{"compound": "Na3OSe3V", "space_group": "Cmc21", "method": "ML-r2SCAN meta-GGA", "polaron binding energy for electrons [meV]": 125}